Estimates, from a fitted model

For each compound: ML-estimated energy gap [electron-volts]; ML-estimated Young's modulus [GPa]; ML-estimated average volume per atom [Å³]; ML-estimated hardness [GPa]; ML-estimated highest phonon frequency [cm⁻¹]
RbH3 is 6.06 18 17.83 0.91 1868
KHo₂Tl₃Se₅ is 1.62 49 29.2 1.26 180
Te₀.₈₅W₀.₁₅O₂ is 3.44 68 14.32 3.94 876
Ba₀.₁Sr₀.₉TiO₃ is 3.28 260 12.02 8.7 621
Ca3BH3N4 is 3.81 71 12.14 5.01 3482
Mn(BiO₂)₂ is 2.16 67 16.09 2.86 604
Sr₂Os₀.₄Pt₁.₆O₇ is 0.98 110 13.28 6.8 745
LaInTeS₂ is 1.73 53 27.8 1.96 315
SrIn₄Se₇ is 2.03 42 28.1 2.13 239
CsZrCoS₃ is 0.91 53 24.2 2.55 380
Li0.0055K0.1045H0.15MnO2.05 is 1.29 120 11.06 9.5 1021
BiSeCl is 1.52 32 27.4 0.79 227
NaCdP₀.₉₅As₀.₀₅ is 1.06 61 21.8 2.34 265
GaTe₀.₈₈Se₀.₁₂ is 1.56 42 29.2 0.90 284
BeGa₂O₄ is 5.65 280 9.24 15.4 871
Li₂PS₂.₇₆O₀.₂₄ is 3.85 50 17.90 2.32 684
YCuB₅O₁₀ is 3.65 230 9.12 14.9 1370
H1.6I0.4 is 5.94 7.9 18.73 0.71 2748
SnS₁.₈O₀.₂ is 2.03 57 22.2 2.69 473
Ba2AlInSe5 is 2.51 51 29.5 2.23 394
Ba₅Ga₄Te₄S₇ is 2.18 49 29.6 2.57 393
Y₂SeO₂ is 3.69 160 17.14 6.0 443
Ba₂YTl₂PO₉ is 2.84 100 15.42 4.80 925
Lu0.2La0.8AsO4 is 5.50 140 13.33 5.5 856
Zr₀.₉₆Re₀.₀₄NCl is 2.39 79 17.47 6.0 629
Cu₃AsTe₃P is 0.72 60 23.3 2.95 325
Rb6Sc21Se34Cl is 1.47 62 26.1 2.66 300
MgSi0.95Sn0.05P2 is 2.19 90 20.9 7.9 496
Sr₃SmB₃O₉ is 5.97 100 13.16 6.0 1337
MnLaAsS is 0.92 72 23.2 2.70 291
Rb₂Cd₂GeB₄O₁₁ is 3.91 69 13.52 4.93 1328
Y₂CaZn₃Pt₄O₁₅ is 2.06 180 11.35 10.0 671